Surrogate-model predictions (not first-principles results)

At the ML-r2SCAN+U level, monoclinic Cr4 Ga3 Mo3 O24 Ra6 (P21) shows an effective mass of electrons of 10 m₀.
According to ML-r2SCAN+rVV10, cubic Cd3 Ge1 Mg8 S19 Zn6 (Fd-3m) has an effective mass of electrons of 0.3 m₀.